BaGeLi2S4(10-12) slab (space group P3121, trigonal) by ML-r2SCAN+rVV10 → ionization potential 5.30 eV
Ca2HgLa2O8Sn(001) slab (space group C2/m, monoclinic) by ML-r2SCAN → ionization potential 5.30 eV
Fe2MnO6Ti(0001) slab (space group R3, rhombohedral) by ML-r2SCAN → ionization potential 4.34 eV
GdO3Y(101) slab (space group Pnma, orthorhombic) by ML-r2SCAN → ionization potential 5.18 eV
MgAl2SnP4 (space group I-42m), (102) surface by ML-r2SCAN → ionization potential 5.65 eV
SSc2Se2(10-17) slab (space group R-3m, rhombohedral) by ML-r2SCAN+rVV10 → ionization potential 5.85 eV
BeO8SiTa2(100) slab (space group I-4m2, tetragonal) by ML-r2SCAN → ionization potential 7.78 eV
NaAg(NO3)2 (space group P21), (100) surface by ML-r2SCAN → ionization potential 6.52 eV
Bi3S4Cl (space group C2/m), (111) surface by ML-r2SCAN → ionization potential 5.99 eV
BaLu2Nb2GeO10 (space group Cc), (010) surface by ML-r2SCAN → ionization potential 5.22 eV
AsISe2Sn(001) slab (space group Pnma, orthorhombic) by ML-r2SCAN+rVV10 → ionization potential 5.41 eV
Cd2S3Zn(100) slab (space group Imm2, orthorhombic) by ML-r2SCAN+rVV10 → ionization potential 6.33 eV
AuBiSe(100) slab (space group Pca21, orthorhombic) by ML-r2SCAN+rVV10 → ionization potential 4.91 eV
Nb8O24SnSr3(100) slab (space group C2, monoclinic) by ML-r2SCAN → ionization potential 5.92 eV
Ag24As7PS32(20-1) slab (space group Cm, monoclinic) by ML-r2SCAN+rVV10 → ionization potential 5.46 eV
ZnCaS2 (space group I-42d), (211) surface by ML-r2SCAN → ionization potential 5.43 eV
F4Hf(31-1) slab (space group C2/c, monoclinic) by ML-r2SCAN → ionization potential 10.06 eV
B6La4O15(112) slab (space group C2/c, monoclinic) by ML-r2SCAN → ionization potential 6.25 eV
N8Si5Zn2(010) slab (space group Cmc21, orthorhombic) by ML-r2SCAN → ionization potential 5.57 eV
Mg2Ga2SnS7 (space group P21/m), (100) surface by ML-r2SCAN+rVV10 → ionization potential 6.49 eV
C6H3ClN2O5(102) slab (space group P21, monoclinic) by ML-r2SCAN+rVV10 → ionization potential 6.75 eV
Cs2Se3Zr(100) slab (space group P21/c, monoclinic) by ML-r2SCAN → ionization potential 3.20 eV
O3SiZn(100) slab (space group P21, monoclinic) by ML-r2SCAN → ionization potential 7.27 eV
RbLiMgO2 (space group C2/m), (110) surface by ML-r2SCAN → ionization potential 2.95 eV
Ga3La5O18Zr3(10-1) slab (space group P-1, triclinic) by ML-r2SCAN → ionization potential 5.86 eV
Br4RbY(001) slab (space group C2/c, monoclinic) by ML-r2SCAN+rVV10 → ionization potential 7.02 eV
Ca3TiO5 (space group P4/nmm), (001) surface by ML-r2SCAN → ionization potential 4.15 eV
Ag6F24InSn8(100) slab (space group C2, monoclinic) by ML-r2SCAN → ionization potential 5.61 eV
Ca4GeTi3S4O20 (space group P-1), (110) surface by ML-r2SCAN → ionization potential 5.84 eV
LiNbO6TiZn(010) slab (space group Pc, monoclinic) by ML-r2SCAN → ionization potential 7.21 eV
Sc2Sn2O5 (space group R-3m), (0001) surface by ML-r2SCAN+rVV10 → ionization potential 5.29 eV
BiS4Zr(01-1) slab (space group P-1, triclinic) by ML-r2SCAN → ionization potential 5.72 eV